However they are worded, all statements below give machine-learned estimates of the named method's results, not calculations or measurements. Some random noise has been added.

Checked the ML-estimated HSE06 binding energy (neutral pair relative to its separate neutral parts, positive if bound) for a single Cu interstitial with Pt occupying one Ti site as its nearest neighbour in rutile TiO2 and got 2.1 eV.
ML-estimated HSE06 pair stabilization energy (energy saved by combining two neutral defects into a neutral complex) for a complex of substitutional Cr on the B site and the Cl_N substitutional defect at nearest-neighbour separation in BN (F-43m): 0.89 eV.
As for interstitial Na and the S_i defect in adjacent positions in the ZnS lattice, the binding energy (energy released when two neutral defects form a neutral pair) with ML-estimated HSE06 comes out at about 2.7 eV.
The ML-estimated HSE06 result for the defect-defect binding energy of Zr substituting for In next to Zr at an interstitial site in bixbyite In2O3 (remark: all defects neutral) is -0.82 eV.
For substitutional vanadium on the Al site with Zn at a site normally held by Al as its nearest neighbour in LaAlO3, ML-estimated HSE06 gives the binding energy (energy released when two neutral defects form a neutral pair) as 3.9 eV.
For a defect pair in zinc-blende CdTe with a single Pd interstitial next to O at an interstitial site, ML-estimated HSE06 gives the binding energy (energy released when two neutral defects form a neutral pair) as about 0.6 eV.
This section concerns one Li atom in an interstitial position next to a single Ti vacancy in tetragonal SrTiO3, whose defect binding energy (pair and separate parts all uncharged, positive means bound) in ML-estimated HSE06 is 5.5 eV.
Applied to the Zn interstitial as a nearest neighbour of an interstitial Sc atom in zinc-blende GaAs, ML-estimated HSE06 gives the pairing energy (isolated neutral defects minus neutral pair, positive if bound) as about 0.3 eV.
The table lists the ML-estimated HSE06 binding energy for a complex of Se substituting for O and the Zn interstitial at nearest-neighbour separation in zircon, ZrSiO4 (remark: all defects neutral) as 0.14 eV.
